# Approximate values from a learned model for real and hypothetical materials (not calculations)

| Crystal | Functional | Remark | Schottky barrier height for electrons [eV] |
|---|---|---|---|
| MgPd on ZnO(0001) | ML-r²SCAN with HSE06 band edges | this method failed a lab check | -0.30 |
| Hf3Ge2 on AlN(0001) | ML-r²SCAN with HSE06 band edges | this method failed a lab check | 2.05 |
| Pd on AlGaN2(10-10) | ML-r²SCAN with HSE06 band edges | this method failed a lab check | 2.39 |
| GdSi/ZnO (000-1) | ML-r²SCAN with HSE06 band edges | this method failed a lab check; 4f levels left out | -0.07 |